Estimates for ideal, clean interfaces

[estimated r2SCAN+rVV10] Fm-3m MnO(100) on P4/nmm Ba2OTe(001): work of separation (WoS) = 0.58 J m-2
[estimated r2SCAN+rVV10] VN(100)/BaO(100) junction (remark: this method failed a lab check: work of separation): work of separation (WoS) = 0.85 J m-2
[estimated r2SCAN+rVV10] R-3 MgPdF6(0001) on P3221 SiO2(10-10): work of separation (WoS) = 1.31 J m-2
[estimated r2SCAN+rVV10] CaMg2Sb2(0001)/BaWO4(001) junction: work of separation (WoS) = 0.69 J m-2
[estimated r2SCAN+rVV10] Co2Al9(001)/Y3Ge5(001) junction: work of separation (WoS) = 2.27 J m-2
[estimated r2SCAN+rVV10] Fm-3m YH2(110) on Im-3m Nb(111): work of separation (WoS) = 2.22 J m-2
[estimated r2SCAN+rVV10] Bi2Ru2O7(100)/Cs(110) junction: work of separation (WoS) = 1.76 J m-2
[estimated r2SCAN+rVV10] MoP(0001)/hexagonal CdS(0001)B junction (remark: this method failed a lab check: work of separation): work of separation (WoS) = 3.14 J m-2
[estimated r2SCAN+rVV10] CuBS2(110)/CaSe(100) junction: work of separation (WoS) = 0.33 J m-2
[estimated r2SCAN+rVV10] BaMoO4(001)/LiF(100) junction: work of separation (WoS) = 0.46 J m-2
[estimated r2SCAN+rVV10] ZrSi(010)/ZrS2(0001) junction (remark: this method failed a lab check: work of separation): work of separation (WoS) = 0.37 J m-2
[estimated r2SCAN+rVV10] Sr(10-10)/Bi2Te2S(0001) junction (remark: this method failed a lab check: work of separation): work of separation (WoS) = 1.27 J m-2
[estimated r2SCAN+rVV10] TiIr3(110)/Pt3Ge(112) junction: work of separation (WoS) = 4.39 J m-2
[estimated r2SCAN+rVV10] ScPt3(111)/Fe2O3(01-12) junction (remark: this method failed a lab check: work of separation): work of separation (WoS) = 2.19 J m-2
[estimated r2SCAN+rVV10] LaH2(111)/Ti5Se4(110) junction: work of separation (WoS) = 1.13 J m-2
[estimated r2SCAN+rVV10] Zr5Te4(110)/LaCu2(10-10) junction: work of separation (WoS) = 1.52 J m-2
[estimated r2SCAN+rVV10] Ag(111) on SrSnO3(001) (orthorhombic perovskite structure) (remark: this method failed a lab check: a work of adhesion's change between two substrates): interfacial cleavage energy = 1.05 J m-2
[estimated r2SCAN+rVV10] Pm-3m PrHg(100) on C2/m Ta2Te3(20-1): work of separation (WoS) = 1.62 J m-2
[estimated r2SCAN+rVV10] TiAl(101) on TiC(001) (rock salt structure) (remark: this method has passed no lab check, and failed one on pairs that react): interfacial cleavage energy = 2.89 J m-2
[estimated r2SCAN+rVV10] Cu(100)/ZnF2(100) junction (remark: this method failed a lab check: work of separation): work of separation (WoS) = 0.57 J m-2
[estimated r2SCAN+rVV10] CuSe2(010)/KAlF4(102) junction (remark: this method failed a lab check: work of separation): work of separation (WoS) = 0.23 J m-2
[estimated r2SCAN+rVV10] ZrTe(10-10)/TiPtSn(100) junction (remark: this method failed a lab check: work of separation): work of separation (WoS) = 1.16 J m-2
[estimated r2SCAN+rVV10] Pt3Si(10-1)/GeSe(001) junction (remark: this method failed a lab check: work of separation): work of separation (WoS) = 1.18 J m-2
[estimated r2SCAN+rVV10] Ce(111) on B-ended HfB2(0001) (aluminium diboride structure) (remark: this method has passed no lab check, and failed one on pairs that react): interfacial cleavage energy = 5.69 J m-2
[estimated r2SCAN+rVV10] MoB(001)/BeSe(100) junction (remark: this method failed a lab check: work of separation): work of separation (WoS) = 1.3 J m-2
[estimated r2SCAN+rVV10] Sb(0001) on TaN(001) (rock salt structure) (remark: this method has passed no lab check, and failed one on pairs that react): interfacial cleavage energy = 1.23 J m-2
[estimated r2SCAN+rVV10] P63/mmc VP(10-10) on P-3m1 SiTe2(0001): work of separation (WoS) = 0.89 J m-2
[estimated r2SCAN+rVV10] Ru4Si3(001)/Ni2B(101) junction: work of separation (WoS) = 4.07 J m-2
[estimated r2SCAN+rVV10] AgScSe2(10-10)/ZnO(0001)B junction: work of separation (WoS) = 0.97 J m-2
[estimated r2SCAN+rVV10] La(111)/zircon-type HfSiO4(101) interface (remark: this method failed a lab check: a work of adhesion's change between two substrates): interfacial cleavage energy = 1.89 J m-2
[estimated r2SCAN+rVV10] InGaAs2(100) [zincblende (110)]/KBr(110) junction: work of separation (WoS) = 0.26 J m-2
[estimated r2SCAN+rVV10] Mo3Si(100)/Ti3AlC2(0001) junction: work of separation (WoS) = 4.32 J m-2